Estimates from a network trained on simulations (not calculations):

crystal, space group, theory, E_form [eV per atom]
Rb2AgInF6, #225, ML-r2SCAN+D4, -2.62
BiNiO2F, #8, ML-r2SCAN+rVV10, -1.60